# Machine-learning estimates for materials that may not exist

[ML-HSE06 with spin–orbit coupling] interface of Si0.03125Ge0.875Sn0.09375 with Ga0.5Al0.5As, coherently strained to (001)-oriented GaAs (remark: this method failed a lab check): valence band offset Ev(Si0.03125Ge0.875Sn0.09375) − Ev(Al0.5Ga0.5As) = 1.08 eV
[ML-HSE06 with spin–orbit coupling] interface of Ga0.9375In0.0625Sb with indium phosphide, coherently strained to (001)-oriented In0.25Al0.75As (remark: this method failed a lab check): valence band offset Ev(In0.0625Ga0.9375Sb) − Ev(InP) = 1.38 eV